Q: What does ML-r2SCAN give for triclinic scandium hafnium oxide (Sc$_{2}$Hf$_{5}$O$_{13}$) in No. 2?
A: The static permittivity is 21.

Q: What does ML-r2SCAN give for C15H10Cl2O in R-3?
A: The static permittivity is 3.8.

Q: What does ML-r2SCAN and r2SCAN+rVV10 give for monoclinic Ba$_{3}$SrBTe$_{3}$S$_{3}$ in No. 9?
A: The static permittivity is 12.

Q: What does ML-r2SCAN and r2SCAN+rVV10 give for monoclinic magnesium aluminum bismuth oxide (Mg$_{2}$Al$_{2}$Bi$_{2}$O$_{9}$) in No. 14?
A: The static permittivity is 16.

Task: estimate the ML-r2SCAN and r2SCAN+rVV10 result for rhombohedral CaI$_{2}$ (calcium iodide) in No. 166.
Answer: static permittivity 6.1

Task: estimate the ML-r2SCAN, with HSE06's ε∞ result for tetragonal cadmium manganese oxide (Cd$_{3}$Mn$_{9}$O$_{16}$) in No. 115.
Answer: static permittivity 12

Q: What does ML-r2SCAN give for triclinic Ag$_{2}$CuAsO$_{4}$ in No. 1?
A: The static permittivity is 12.

Task: estimate the ML-r2SCAN result for monoclinic K$_{2}$Na$_{3}$As$_{3}$O$_{10}$ in No. 15.
Answer: static permittivity 7

Q: What does ML-r2SCAN give for baddeleyite-type lutetium oxyfluoride?
A: The static permittivity is 11.

Task: estimate the ML-r2SCAN result for tetragonal AcLa$_{3}$GdSeO$_{6}$ in No. 107.
Answer: static permittivity 24

Q: What does ML-r2SCAN and r2SCAN+rVV10 give for rhombohedral AlSiS$_{3}$ in No. 148?
A: The static permittivity is 9.

Q: What does ML-r2SCAN+U and HSE06 give for monoclinic calcium cobalt fluoride (Ca$_{2}$CoF$_{6}$) in No. 14?
A: The static permittivity is 7.

Task: estimate the ML-r2SCAN and HSE06 result for tetragonal YGeO$_{3}$ in No. 92.
Answer: static permittivity 12

Q: What does ML-r2SCANh give for SrLu2O4 in Pnma?
A: The static permittivity is 17.

Task: estimate the ML-r2SCAN and r2SCAN+rVV10 result for tetragonal BaSrCa$_{2}$Sb$_{2}$O in No. 107.
Answer: static permittivity 17

Q: What does ML-r2SCAN+U and HSE06 give for rhombohedral iron zirconium fluoride (FeZrF$_{6}$) in No. 148?
A: The static permittivity is 6.1.

Task: estimate the ML-HSEsol result for orthorhombic BeAl$_{3}$P$_{3}$Te in No. 31.
Answer: static permittivity 9

Q: What does ML-r2SCAN give for triclinic SrBe$_{2}$Ge$_{2}$As$_{2}$P$_{14}$ in No. 2?
A: The static permittivity is 13.

Q: What does ML-r2SCAN+U and HSE06 give for hexagonal Li$_{2}$Cr$_{3}$SbO$_{8}$ in No. 186?
A: The static permittivity is 9.

Task: estimate the ML-r2SCAN result for rhombohedral calcium bismuth oxide (Ca$_{4}$Bi$_{4}$O$_{13}$) in No. 160.
Answer: static permittivity 21

Task: estimate the ML-r2SCAN result for triclinic Ca$_{3}$YbAl$_{2}$Ga$_{3}$O$_{12}$ in No. 2.
Answer: static permittivity 12

Task: estimate the ML-r2SCAN+rVV10 and HSE06 result for monoclinic C$_{4}$H$_{4}$MnBr$_{8}$O$_{2}$ in No. 14.
Answer: static permittivity 5.0

Task: estimate the ML-r2SCAN+rVV10 and HSE06 result for monoclinic RhI$_{2}$Cl in No. 12.
Answer: static permittivity 7

Q: What does ML-r2SCAN and r2SCAN+rVV10 give for tetragonal potassium copper arsenide (KCu$_{2}$As) in No. 141?
A: The static permittivity is 11.

Task: estimate the ML-r2SCAN result for orthorhombic SrAl$_{4}$O$_{7}$ (strontium dialuminate) in No. 31.
Answer: static permittivity 11

Task: estimate the ML-r2SCAN result for cubic HBr (hydrogen bromide) in No. 216.
Answer: static permittivity 5.9

Task: estimate the ML-r2SCAN+rVV10 and HSE06 result for monoclinic CuSe$_{2}$O$_{5}$ (copper diselenite) in No. 15.
Answer: static permittivity 7

Q: What does ML-r2SCAN+U and HSE06 give for triclinic Ra$_{4}$Sr$_{2}$CrMoO$_{12}$ in No. 1?
A: The static permittivity is 24.

Q: What does ML-r2SCAN give for cubic RbSrF$_{3}$ (rubidium strontium fluoride) in No. 221?
A: The static permittivity is 14.

Q: What does ML-r2SCAN and r2SCAN+rVV10 give for orthorhombic magnesium titanium sulfide (Mg$_{2}$TiS$_{4}$) in No. 62?
A: The static permittivity is 11.

Task: estimate the ML-r2SCAN result for Bi2(SeO4)(TeO3)2 in C2/c.
Answer: static permittivity 17

Task: estimate the ML-r2SCAN and PBEsol+U result for YCrS3 in Pnma.
Answer: static permittivity 21